Machine-learning estimates, not calculations

crystal	system	functional	complex binding energy (positive if bound) for K<sub>i</sub><sup>•</sup> + vanadium<sub>i</sub><sup>×</sup> → (K<sub>i</sub>–vanadium<sub>i</sub>)<sup>•</sup> [eV]
monoclinic HfO<sub>2</sub>	K at an interstitial site complexed with vanadium at an interstitial site	ML-DFT-HSE06	0.18